Estimated by a model fitted to DFT

Molybdenum in place of one aluminum atom paired with substitutional silicon on the aluminum sublattice in alpha-Al2O3 (space group R-3c) was studied in surrogate HSE06, where its binding energy (positive if they attract) (Mo_Al(+3) + Si_Al(+1) → Mo_Al–Si_Al(+4)) equals -1.19 eV.
Within ML-HSE06, substitutional lithium on the gallium sublattice next to a magnesium atom occupying a gallium site in cubic GaSb is found to have a binding energy for all-neutral constituents of -0.05 eV.
Within ML-predicted HSE06, rhenium at a gallium site next to substitutional tellurium on the oxygen sublattice in β-Ga2O3 is found to have a complex binding energy, Re_Ga(+3) + Te_O(+4) → Re_Ga–Te_O(+7) of -2.46 eV.
Nitrogen substituting for oxygen next to yttrium on the zirconium site in Hf0.5Zr0.5O2 in hafnia's polar orthorhombic form, with Hf and Zr in alternate (001) planes was studied in surrogate HSE06, where its binding energy of the neutral pair equals 1.52 eV.